Machine-learning estimates, not calculations

- hexagonal Dy(0001) covered by cubic HoTe(100): ML-predicted r2SCAN+rVV10 separation work 1.5 J m-2
- Fm-3m CoSi2(110) on Pnnm PtO2(010): ML-predicted r2SCAN+rVV10 (remark: this method failed a lab check: work of separation) separation work 4.2 J m-2
- tetragonal ZrO2(001) covered by cubic YRh2(110): ML-predicted r2SCAN+rVV10 (remark: this method failed a lab check: work of separation) separation work 2 J m-2
- cubic CaSe(100) covered by cubic CaTe(100): ML-predicted r2SCAN+rVV10 separation work 0.3 J m-2
- hexagonal V2GaC(10-10) covered by trigonal Sb2Te(0001): ML-predicted r2SCAN+rVV10 separation work 0.8 J m-2
- Rh(111) coating on Ni2Si(101): ML-predicted r2SCAN+rVV10 (remark: this method has passed no lab check, and failed one on pairs that react) ideal work of separation (W_sep) 4.7 J m-2
- P63/mmc Nb2GaC(0001) on P42/mnm MoO2(100): ML-predicted r2SCAN+rVV10 separation work 3.5 J m-2
- monoclinic TaON(111) covered by orthorhombic ZrPtGe(100): ML-predicted r2SCAN+rVV10 (remark: this method failed a lab check: work of separation) separation work 2.9 J m-2
- P-6m2 WC(10-10) on I4/mmm Cs2HgO2(001): ML-predicted r2SCAN+rVV10 (remark: this method failed a lab check: work of separation) separation work 0.6 J m-2
- hexagonal Nb3Se4(11-20) covered by orthorhombic PtSi(011): ML-predicted r2SCAN+rVV10 separation work 1 J m-2
- P-6m2 MoC(10-10) on Pnma SrNbO3(010): ML-predicted r2SCAN+rVV10 separation work 3.4 J m-2
- P-3m1 SnSe2(0001) on P3121 BaZnO2(10-10): ML-predicted r2SCAN+rVV10 separation work 0.4 J m-2
- P-6m2 TaN(10-10) on R-3 Zn2SiO4(21-31): ML-predicted r2SCAN+rVV10 (remark: this method failed a lab check: work of separation) separation work 1 J m-2
- trigonal TiSe2(0001) covered by cubic SrPd2(111): ML-predicted r2SCAN+rVV10 separation work 1.5 J m-2
- Ba(110) coating on CaO(110): ML-predicted r2SCAN+rVV10 (remark: this method failed a lab check: a work of adhesion's change between two substrates) ideal work of separation (W_sep) 1.1 J m-2
- hexagonal ZnO(0001)A covered by cubic TiRu(110): ML-predicted r2SCAN+rVV10 (remark: this method failed a lab check: work of separation) separation work 3.1 J m-2